These calculated values have been blurred a little, so none is exact

crystal, symmetry, system, functional, remark, result
wurtzite AlN, P63mc, one Ge atom in place of a host Al atom immediately neighbouring Zr at a site normally held by Al, approximate HSE06, -, thermodynamic 0/-1 level above the valence band 4.74 eV
monoclinic HfO2, -, Sr_Hf-Ti_Hf pair, approximate HSE06, the host may rearrange around Sr_Hf–Ti_Hf(+1); a lower state of Sr_Hf–Ti_Hf(+1) may be missing; the host may rearrange around Sr_Hf–Ti_Hf(0), transition level above valence band (+1/0) 1.23 eV